Estimates from a network trained on simulations:

We ran ML-DFT-r2SCAN on Al₃B₈Zn in P6/mmm, #191 and found that its atomisation energy per atom is 5.14 eV atom⁻¹.

When Cl₅LiRa₂ in C2/c, #15 is calculated with ML-DFT-r2SCAN, the IR intensity of the most intense mode is 229 km/mol.

When Al₃Mg₂Y in P6₃/mmc, #194 is calculated with ML-DFT-r2SCAN, the optical absorption per unit volume of a small spherical particle in water between 700 and 1350 nm is 3.63 μm²/μm³.

When Zr3Mo4Se14 in P312 is calculated with ML-r²SCAN+rVV10 shifted to the HSE06 gap, the long-wavelength index of refraction is 3.47.

We ran ML-DFT-r2SCAN on CoLi₂N in P6/mmm, #191 and found that its atomisation energy per atom is 3.52 eV atom⁻¹.

When BaCrO₆Ra₂ in C2/c, #15 is calculated with ML-r²SCAN and HSE06, the IR intensity of the most intense mode is 1658 km/mol.

When BaHg2O2Cl2 in P4/mbm is calculated with ML-DFT-r2SCAN, the second-order elastic constant C11 is 73 GPa.

We ran ML-r²SCAN+U on AlCa₃InO₁₂SiZr₂ in I4̄2d, #122 and found that its density of states effective mass of holes is 9.8 m_e.